Every entry in this file is a machine-learned estimate of what the listed functional would return, not a calculated or measured result. Some random noise has been added.

In this work, the binding energy for Mn on a host lattice site adjacent to a single vanadium interstitial in germanium (remark: all defects neutral) at the ML-predicted HSE06 level is about 3.1 eV.
Note that the ML-predicted HSE06 binding energy for germanium containing W substituting for Ge and interstitial Zn as nearest neighbours (remark: all defects neutral) is 2.08 eV.
The table lists the ML-predicted HSE06 trap binding energy (last interstitial only, all species neutral, positive if trapped) for an interstitial Ta atom attached to the vacancy-dopant cluster Al3V in Ge (Fd-3m) as 2.5 eV.
The ML-predicted HSE06 value of the binding energy (drop in energy from two distant neutral defects to one neutral pair) for SiGe, ordered as zinc blende (the real alloy is random) with the Al_i defect sitting right next to one Na atom in place of a host Si atom is 4.6 eV.
Our ML-predicted HSE06 estimate of the pair binding strength (energy by which the neutral pair lies below its separate neutral constituents) for SiGe (F-43m) containing interstitial vanadium and the Cr-on-Si substitution as nearest neighbours is 2.58 eV.
Evaluating the pairing energy (isolated neutral defects minus neutral pair, positive if bound) for a complex of Mn on a host lattice site and an extra Sc atom between lattice sites at nearest-neighbour separation in Si (Fd-3m) with ML-predicted HSE06 gives 2.82 eV.
The entry for the complex formed when Co at an interstitial site joins the dopant-decorated vacancy BiV in Si (Fd-3m) records the ML-predicted HSE06 interstitial detachment energy (cost of moving the added interstitial far from the cluster, all species neutral) as 3.1 eV.
ML-predicted HSE06 puts the interstitial binding energy (relative to the existing neutral cluster and a distant neutral interstitial, positive if bound) for a monovacancy with three Ge substituted in its first shell in silicon with one Ru atom in an interstitial position attached at 3.73 eV.
ML-predicted HSE06 puts the stepwise interstitial binding energy for the Ni_i defect trapped by a single Mg4V defect in Si (remark: all defects neutral) at 2.27 eV.
